Surrogate-model predictions

Q: What does ML-estimated HSE06 give for the Ge-Zn pair (Ge_In–Zn_Ga) in IGZO (#10) (ordered arrangement of the alloy atoms) (remark: shallow levels aren't counted)?
A: The charge-state transition level (1+/0) referenced to the VBM is 0.37 eV.